# Learned estimates of DFT results for known or invented materials

InScSe3 (C2/m, No. 12), point defect N_Se
functional: ML-r2SCAN+rVV10 with HSE06 band edges
remark: further charges may be stable
(0/1−) acceptor level above the valence band: 0.05 eV

CsKPdH2 (I4mm, No. 107), point defect Fe_K
functional: ML-DD-RSH-CAM
remark: further charges may be stable
(0/1−) acceptor level above the valence band: 3.20 eV

IrPS (P213), F on S's site
functional: ML-hybrid DFT (HSE06)
remark: further charges may be stable
(0/1−) acceptor level above the valence band: 2.35 eV

ZrGeO4 (I41/a), N on O's site
functional: ML-hybrid DFT (HSE06)
remark: further charges may be stable
(0/1−) acceptor level above the valence band: 2.38 eV

Mg2CdZn2Se5 (I-4m2, No. 119), point defect Se_Zn
functional: ML-hybrid DFT (HSE06)
remark: further charges may be stable
(0/1−) acceptor level above the valence band: 1.92 eV

Ag3AsSe4 (Pmn21, No. 31), point defect N_Se
functional: ML-hybrid DFT (HSE06)
remark: further charges may be stable
(0/1−) acceptor level above the valence band: 0.20 eV

SrCa3Ge2 (Pmc21, No. 26), point defect Sb_Ge
functional: ML-hybrid DFT (HSE06)
remark: further charges may be stable
(0/1−) acceptor level above the valence band: 1.02 eV

Mg3Al2Si3O12 (Ia-3d, No. 230), point defect Li_Mg
functional: ML-hybrid DFT (HSE06)
remark: further charges may be stable
(0/1−) acceptor level above the valence band: 0.75 eV